Calculated results with some random noise added

{"compound": "zinc-blende AlAs", "space_group": "#216", "system": "interstitial Ru (Ruᵢ) diffusion, q = 0, unpaired electrons: 2", "method": "approximate HSE06", "migration barrier (in all three dimensions) [eV]": 1.48}
{"compound": "wurtzite ZnO", "space_group": "#186", "system": "interstitial Be (Beᵢ) diffusion, q = +2", "method": "approximate r2SCAN", "migration barrier (within the (0 0 1) plane) [eV]": 0.78}
{"compound": "Ga2O3", "space_group": "C2/m", "system": "Cl migration by the interstitial mechanism, β-phase, charge -1", "method": "approximate HSE06", "migration barrier (along [0 1 0]) [eV]": 0.75}
{"compound": "bixbyite In₂O₃", "space_group": "#206", "system": "interstitial Ti (Tiᵢ) diffusion, q = +4", "method": "approximate HSE06", "remark": "In r2SCAN a form with the displaced host atom further from the guest, or the host further rearranged, lies up to 0.2 eV below the lowest compact form", "migration barrier (in all three dimensions) [eV]": 1.09}
{"compound": "orthorhombic YF₃", "space_group": "#62", "system": "interstitial P (Pᵢ) diffusion, q = -1", "method": "approximate r2SCAN", "migration barrier (along [0 1 0]) [eV]": 1.08}
{"compound": "zinc-blende GaAs", "space_group": "#216", "system": "interstitial Mn (Mnᵢ) diffusion, q = +1, unpaired electrons: 4", "method": "approximate HSE06", "migration barrier (in all three dimensions) [eV]": 0.25}
{"compound": "wurtzite AlN", "space_group": "#186", "system": "interstitial Fe (Feᵢ) diffusion, q = +2", "method": "approximate r2SCAN", "remark": "At the highest saddle the closed shell isn't the lowest electronic state; If the spin changes on the way, to 4 unpaired electrons, the barrier in r2SCAN could be as low as 1.30 eV; In HSE06 the form with 4 unpaired electrons is 0.10 eV lower, and its own barrier is 1.11 eV; If the spin changes on the way, to 2 unpaired electrons, the barrier in r2SCAN in the smaller cell could be as low as 1.97 eV", "migration barrier (within the (0 0 1) plane) [eV]": 2.98}
{"compound": "WS2", "space_group": "P63/mmc", "system": "As migration by the interstitial mechanism, bulk 2H, charge -1", "method": "approximate r2SCAN", "remark": "In r2SCAN a form with the displaced host atom further from the guest, or the host further rearranged, lies up to 0.3 eV below the lowest compact form", "migration barrier (within the (0 0 1) plane) [eV]": 1.04}
{"compound": "rutile SnO₂", "space_group": "#136", "system": "interstitial Fe (Feᵢ) diffusion, q = +2, unpaired electrons: 4", "method": "approximate HSE06", "remark": "In r2SCAN, at the highest saddle, a mostly filled level lies 0.29 eV above the host's conduction edge, so with that method's gap the defect may not hold this charge there", "migration barrier (along [0 0 1]) [eV]": 0.24}
{"compound": "rock-salt MgO", "space_group": "#225", "system": "interstitial Ti (Tiᵢ) diffusion, q = +4", "method": "approximate HSE06", "remark": "In r2SCAN another form that isn't compact lies up to 0.3 eV below the one that the barrier counts from", "migration barrier (in all three dimensions) [eV]": 2.62}
{"compound": "α-quartz GeO₂", "space_group": "#152", "system": "interstitial Pt (Ptᵢ) diffusion, q = +2", "method": "approximate HSE06", "migration barrier (along [0 0 1]) [eV]": 0.76}
{"compound": "β-Si₃N₄", "space_group": "#176", "system": "interstitial Cr (Crᵢ) diffusion, q = +1, unpaired electrons: 5", "method": "approximate r2SCAN", "migration barrier (along [0 0 1]) [eV]": 0.04}
{"compound": "zinc-blende BN", "space_group": "#216", "system": "interstitial F (Fᵢ) diffusion, q = +1", "method": "approximate r2SCAN", "remark": "r2SCAN's barrier changed by +0.38 eV from the smaller supercell to the larger, so it may not be converged in the cell's size", "migration barrier (in all three dimensions) [eV]": 1.76}
{"compound": "CdTe", "space_group": "F-43m", "system": "Cu migration by the vacancy mechanism, zinc-blende, on Cd's site, paired with a vacancy of Cd, charge -2, unpaired electrons: 1", "method": "approximate r2SCAN", "migration barrier (in all three dimensions) [eV]": 0.5}
{"compound": "wurtzite GaN", "space_group": "#186", "system": "vacancy-mediated Mg diffusion on the Ga sublattice, q = -4", "method": "approximate r2SCAN", "remark": "The guest and the vacancy have formal charges of one sign, so they may repel, and be kept together only by the definition", "migration barrier (within the (0 0 1) plane) [eV]": 2.27}
{"compound": "bixbyite Sc₂O₃", "space_group": "#206", "system": "interstitial Fe (Feᵢ) diffusion, q = +3, unpaired electrons: 5", "method": "approximate HSE06", "migration barrier (in all three dimensions) [eV]": 1.35}